monolayer GeS on Os(10-10); ML-r²SCAN+rVV10 with HSE06 band edges (remark: this method failed a lab check); electron barrier 0.79 eV
NiTe₂ contact to 1L-SnS₂; ML-r²SCAN+rVV10 with HSE06 band edges (remark: this method failed a lab check); electron barrier 0.25 eV
Pd (111) contact to 1L-phosphorene; ML-r²SCAN+rVV10 with HSE06 band edges (remark: this method failed a lab check); electron barrier 0.50 eV
Cd (10-10) contact to 1L-GeSe; ML-r²SCAN+rVV10 with HSE06 band edges (remark: this method failed a lab check); electron barrier 0.76 eV